Surrogate-model predictions

P4/nmm ZrSiS(001) on P-3m1 Pd3P2S8(0001) / ML-estimated r2SCAN+rVV10 (remark: this method failed a lab check: work of separation) / separation work: 0.17 J/m^2
Hf(10-10)/Ca2Sn(001) stack / ML-estimated r2SCAN+rVV10 (remark: this method failed a lab check: work of separation) / separation work: 1.77 J/m^2
Pm-3m CsPbBr3(100) on P4/nmm NdOBr(001) / ML-estimated r2SCAN+rVV10 / separation work: 0.33 J/m^2
Fe3Al(110)/Rb2Te(110) stack / ML-estimated r2SCAN+rVV10 (remark: this method failed a lab check: work of separation) / separation work: 0.6 J/m^2
RuTe2(110)/PbSe(110) stack / ML-estimated r2SCAN+rVV10 / separation work: 0.79 J/m^2
Pm-3m LaPd3(100) on I4/mmm PbF4(001) / ML-estimated r2SCAN+rVV10 (remark: this method failed a lab check: work of separation) / separation work: 6.56 J/m^2
Pnnm Pd2B(101) on P63/mmc K3As(10-10) / ML-estimated r2SCAN+rVV10 (remark: this method failed a lab check: work of separation) / separation work: 1.2 J/m^2
Y2C(0001)/Gd2BiO2(103) stack / ML-estimated r2SCAN+rVV10 / separation work: 2.15 J/m^2